Neither calculated nor measured, every value below is a machine-learned model's estimate of what the named method would find. Some random noise has been added.

In the case of the Pd(001)/M′-fergusonite-type YTaO4(010) boundary decorated with 1.4e15 Cl atoms per square centimetre (remark: not checked against measurements), the relaxed work of separation from ML-estimated DFT (r2SCAN) is about 0.08 J/m2.
The E_b for neutral defects (positive = bound) that ML-estimated hybrid DFT (HSE06) assigns to the Mn_i–Zn_i pair in zinc-blende cadmium telluride is about 1.7 eV.
ML-estimated hybrid DFT (HSE06) pair binding energy (neutral charge states, negative if unbound) for the Mo adatom immediately neighbouring As substituting for S in 1L MoS2: 2.4 eV.
We report the ML-estimated hybrid DFT (HSE06) E_bind (energy cost of separating the pair) for neutral defects for S on O's site next to interstitial Ni in MgO (Fm-3m) as about 0.9 eV.
The ML-estimated hybrid DFT (HSE06) number for the E$_{bind}$ (neutral defects, positive = bound) of Zr on Ge's site next to interstitial Mn in zinc-blende SiGe (F-43m, an ordered alloy) is 1.23 eV.
In the ML-estimated hybrid DFT (HSE06) description of the 1NN complex of a single Cu adatom with a single In atom replacing Te in 1L MoTe2, the binding energy (separated minus paired, all defects neutral) is 1.7 eV.
For reference, the ML-estimated DFT (r2SCAN) interfacial dopant segregation energy for an interface between Tl and Ge(100) containing Pt at an interstitial site (remark: an idealized interface) is -2.12 eV.
The binding energy (positive if they attract) (between neutral defects) that ML-estimated hybrid DFT (HSE06) assigns to interstitial Ag next to interstitial S in anatase TiO2 (I41/amd) is 2.13 eV.
